Estimates for ideal, clean interfaces

molybdenum phosphide (10-11) on a copper dialuminide (110) substrate was studied in ML-predicted r2SCAN+rVV10, where its work of separation equals 3.27 J/m².

Within ML-predicted r2SCAN+rVV10, the interface between lanthanum(001) and rutile-structured titanium dioxide (110) (remark: this method failed a lab check: a work of adhesion's change between two substrates) is found to have a work of separation of 2.45 J/m².

calcium telluride (100) on a rhombohedral molybdenum disulfide (0001) substrate was studied in ML-predicted r2SCAN+rVV10, where its work of separation equals 0.3 J/m².

Within ML-predicted r2SCAN+rVV10, palladium monotelluride (10-10) on a CaGeN2(001) substrate (remark: this method failed a lab check: work of separation) is found to have a work of separation of 0.94 J/m².

Within ML-predicted r2SCAN+rVV10, cobalt monogermanide (100) on a barium triselenide (001) substrate (remark: this method failed a lab check: work of separation) is found to have a work of separation of 1.46 J/m².

Within ML-predicted r2SCAN+rVV10, C2/m NbSb2(001) on P42/nmc HfO2(001) (remark: this method failed a lab check: work of separation) is found to have a work of separation of 1.64 J/m².

P-3m1 MgBr2(0001) on Pnma SrZnO2(001) was studied in ML-predicted r2SCAN+rVV10, where its work of separation equals 0.37 J/m².

hexagonal yttrium disilicide (10-10) on a Pd3Te2(110) substrate was studied in ML-predicted r2SCAN+rVV10, where its work of separation equals 2.55 J/m².

Within ML-predicted r2SCAN+rVV10, Mn5Ge3(10-10) on an YAg(100) substrate is found to have a work of separation of 2.81 J/m².

Within ML-predicted r2SCAN+rVV10, Si3Ge(112) [diamond structure (110)] on a magnesium germanide (110) substrate is found to have a work of separation of 1.79 J/m².

Within ML-predicted r2SCAN+rVV10, strontium selenide (100) on a lithium fluoride (100) substrate is found to have a work of separation of 0.34 J/m².

Mo2GaC(10-12) on a hafnium ditelluride (0001) substrate was studied in ML-predicted r2SCAN+rVV10, where its work of separation equals 1.18 J/m².

Within ML-predicted r2SCAN+rVV10, P63/mmc Os(10-10) on Pnma BeAl2O4(100) (remark: this method failed a lab check: work of separation) is found to have a work of separation of 2.62 J/m².

Within ML-predicted r2SCAN+rVV10, SrNbO3(010) on a magnesium aluminate (100) substrate (remark: this method failed a lab check: work of separation) is found to have a work of separation of 2.48 J/m².

Within ML-predicted r2SCAN+rVV10, P63/mmc Ta2AlC(0001) on P63/mcm Hf5Si3(0001) is found to have a work of separation of 4.97 J/m².

Within ML-predicted r2SCAN+rVV10, tantalum hemicarbide (01-11) on a cobalt monogermanide (100) substrate is found to have a work of separation of 3.87 J/m².